Estimates from a network trained on simulations for real and hypothetical materials (not calculations).

ML-r2SCAN with hybrid band edges run on amorphous GaScO3 on monolayer WS2 (remark: a learned potential made the glass; this method failed a lab check) finished: barrier height for electrons going from WS₂ to GaScO₃ = 1.3 eV
ML-r2SCAN with hybrid band edges run on interface between a-Zn₀.₉Zr₀.₁O₁.₁ and Ge (remark: a learned potential made the glass; this method failed a lab check) finished: barrier height for electrons going from Ge to Zn₀.₉Zr₀.₁O₁.₁ = 0.3 eV
ML-r2SCAN with hybrid band edges run on amorphous AlGaO3 on monolayer WSe2 (remark: a learned potential made the glass; this method failed a lab check) finished: barrier height for electrons going from WSe₂ to AlGaO₃ = 0.1 eV
ML-r2SCAN with hybrid band edges run on interface between a-P₀.₈La₀.₂O₂.₃ and 4H-SiC (remark: a learned potential made the glass; this method failed a lab check) finished: barrier height for electrons going from 4H-SiC to P₀.₈La₀.₂O₂.₃ = 4.3 eV
ML-r2SCAN with hybrid band edges run on interface between a-Hf₀.₉Mg₀.₁O₁.₃₈N₀.₃₅ and ML MoTe₂ (remark: a learned potential made the glass; this method failed a lab check) finished: barrier height for electrons going from MoTe₂ to Hf₀.₉Mg₀.₁O₁.₃₈N₀.₃₅ = 1.7 eV
ML-r2SCAN with hybrid band edges run on interface between a-Sc₀.₅Y₀.₅O₁.₀₉N₀.₂₇ and ML WSe₂ (remark: a learned potential made the glass; this method failed a lab check) finished: barrier height for electrons going from WSe₂ to Sc₀.₅Y₀.₅O₁.₀₉N₀.₂₇ = 2.4 eV
ML-r2SCAN with hybrid band edges run on interface between a-Y₀.₅Mg₀.₅O₀.₉₁N₀.₂₃ and Si (remark: a learned potential made the glass; this method failed a lab check) finished: barrier height for electrons going from Si to Y₀.₅Mg₀.₅O₀.₉₁N₀.₂₃ = 1.1 eV
ML-r2SCAN with hybrid band edges run on interface between a-Zn₀.₈P₀.₂O₁.₁ and 4H-SiC (remark: a learned potential made the glass; this method failed a lab check) finished: barrier height for electrons going from 4H-SiC to Zn₀.₈P₀.₂O₁.₁ = -0.8 eV
ML-r2SCAN with hybrid band edges run on interface between a-Si₀.₆Ho₀.₄O₁.₈ and ML MoS₂ (remark: a learned potential made the glass; this method failed a lab check; 4f levels left out) finished: barrier height for electrons going from MoS₂ to Si₀.₆Ho₀.₄O₁.₈ = 2.9 eV
ML-r2SCAN with hybrid band edges run on interface between a-Zn₀.₈La₀.₂O₁.₁ and GaN (remark: a learned potential made the glass; this method failed a lab check) finished: barrier height for electrons going from GaN to Zn₀.₈La₀.₂O₁.₁ = -0.1 eV
ML-r2SCAN with hybrid band edges run on interface between a-Ti₀.₆Ta₀.₄O₂.₂ and Si (remark: a learned potential made the glass; this method failed a lab check) finished: barrier height for electrons going from Si to Ti₀.₆Ta₀.₄O₂.₂ = 0.3 eV
ML-r2SCAN with hybrid band edges run on amorphous Si0.9Mg0.1O1.16N0.5 on monolayer MoS2 (remark: a learned potential made the glass; this method failed a lab check) finished: barrier height for electrons going from MoS₂ to Si₀.₉Mg₀.₁O₁.₁₆N₀.₅ = 2.6 eV
ML-r2SCAN with hybrid band edges run on interface between a-Al₀.₈Ca₀.₂O₁.₄ and ML MoSe₂ (remark: a learned potential made the glass; this method failed a lab check) finished: barrier height for electrons going from MoSe₂ to Al₀.₈Ca₀.₂O₁.₄ = 2.3 eV
ML-r2SCAN with hybrid band edges run on interface between a-Sr₀.₇Ga₀.₃O₁.₁₅ and InGaP₂ (remark: a learned potential made the glass; this method failed a lab check) finished: barrier height for electrons going from InGaP₂ to Sr₀.₇Ga₀.₃O₁.₁₅ = 1.2 eV
ML-r2SCAN with hybrid band edges run on interface between a-Lu₀.₈Ti₀.₂O₁.₆ and 4H-SiC (remark: a learned potential made the glass; this method failed a lab check) finished: barrier height for electrons going from 4H-SiC to Lu₀.₈Ti₀.₂O₁.₆ = 0.2 eV
ML-r2SCAN with hybrid band edges run on amorphous Hf0.9Ho0.1O1.67N0.19 on 3C-SiC (remark: a learned potential made the glass; this method failed a lab check; 4f levels left out) finished: barrier height for electrons going from 3C-SiC to Hf₀.₉Ho₀.₁O₁.₆₇N₀.₁₉ = 2.2 eV
ML-r2SCAN with hybrid band edges run on interface between a-Be₀.₇Hf₀.₃O₁.₃ and ML WS₂ (remark: a learned potential made the glass; this method failed a lab check) finished: barrier height for electrons going from WS₂ to Be₀.₇Hf₀.₃O₁.₃ = 2.7 eV
ML-r2SCAN with hybrid band edges run on interface between a-Y₀.₉Si₀.₁O₁.₅₅ and GaSb (remark: a learned potential made the glass; this method failed a lab check) finished: barrier height for electrons going from GaSb to Y₀.₉Si₀.₁O₁.₅₅ = 2.3 eV
ML-r2SCAN with hybrid band edges run on interface between a-Sn₀.₈Ge₀.₂O₁.₈ and Ge (remark: a learned potential made the glass; this method failed a lab check) finished: barrier height for electrons going from Ge to Sn₀.₈Ge₀.₂O₁.₈ = -0.6 eV
ML-r2SCAN with hybrid band edges run on interface between a-Ge₀.₆Ta₀.₄O₁.₆ and 4H-SiC (remark: a learned potential made the glass; this method failed a lab check) finished: barrier height for electrons going from 4H-SiC to Ge₀.₆Ta₀.₄O₁.₆ = 0.5 eV
ML-r2SCAN with hybrid band edges run on interface between a-Sm₀.₇Al₀.₃O₁.₅ and GaN (remark: a learned potential made the glass; this method failed a lab check; 4f levels left out) finished: barrier height for electrons going from GaN to Sm₀.₇Al₀.₃O₁.₅ = 1.6 eV
ML-r2SCAN with hybrid band edges run on interface between a-Mg₀.₆Hf₀.₄O₀.₈₅N₀.₃₇ and 4H-SiC (remark: a learned potential made the glass; this method failed a lab check) finished: barrier height for electrons going from 4H-SiC to Mg₀.₆Hf₀.₄O₀.₈₅N₀.₃₇ = 0.0 eV
ML-r2SCAN with hybrid band edges run on interface between a-Zr₀.₈Nb₀.₂O₂.₁ and Si (remark: a learned potential made the glass; this method failed a lab check) finished: barrier height for electrons going from Si to Zr₀.₈Nb₀.₂O₂.₁ = 0.7 eV
ML-r2SCAN with hybrid band edges run on interface between a-Sc₀.₉Ta₀.₁O₁.₆ and Si₃Ge (remark: a learned potential made the glass; this method failed a lab check) finished: barrier height for electrons going from Si₃Ge to Sc₀.₉Ta₀.₁O₁.₆ = 1.7 eV
ML-r2SCAN with hybrid band edges run on interface between a-Nb₀.₆Ga₀.₄O₂.₁ and Ge (remark: a learned potential made the glass; this method failed a lab check) finished: barrier height for electrons going from Ge to Nb₀.₆Ga₀.₄O₂.₁ = 1.4 eV
ML-r2SCAN with hybrid band edges run on interface between a-Hf₀.₈Si₀.₂O₁.₄₅N₀.₃₆ and ML MoTe₂ (remark: a learned potential made the glass; this method failed a lab check) finished: barrier height for electrons going from MoTe₂ to Hf₀.₈Si₀.₂O₁.₄₅N₀.₃₆ = 1.6 eV
ML-r2SCAN with hybrid band edges run on amorphous Ga0.5Si0.5O0.7N0.7 on Si (remark: a learned potential made the glass; this method failed a lab check) finished: barrier height for electrons going from Si to Ga₀.₅Si₀.₅O₀.₇N₀.₇ = 0.7 eV
ML-r2SCAN with hybrid band edges run on interface between a-Sn₀.₆Ta₀.₄O₂.₂ and GaAs (remark: a learned potential made the glass; this method failed a lab check) finished: barrier height for electrons going from GaAs to Sn₀.₆Ta₀.₄O₂.₂ = 0.1 eV
ML-r2SCAN with hybrid band edges run on amorphous Ti0.5Zr0.5O1.71N0.19 on monolayer MoSe2 (remark: a learned potential made the glass; this method failed a lab check) finished: barrier height for electrons going from MoSe₂ to Ti₀.₅Zr₀.₅O₁.₇₁N₀.₁₉ = 0.5 eV
ML-r2SCAN with hybrid band edges run on interface between a-NbO₁.₅₂N₀.₆₅ and Si (remark: a learned potential made the glass; this method failed a lab check) finished: barrier height for electrons going from Si to Nb₁O₁.₅₂N₀.₆₅ = -0.2 eV
ML-r2SCAN with hybrid band edges run on amorphous Sc0.7Si0.3O1.65 on AlGaAs2 (remark: a learned potential made the glass; this method failed a lab check) finished: barrier height for electrons going from AlGaAs₂ to Sc₀.₇Si₀.₃O₁.₆₅ = 1.7 eV
ML-r2SCAN with hybrid band edges run on interface between a-Be₀.₆Zr₀.₄O₁.₄ and Si (remark: a learned potential made the glass; this method failed a lab check) finished: barrier height for electrons going from Si to Be₀.₆Zr₀.₄O₁.₄ = 1.7 eV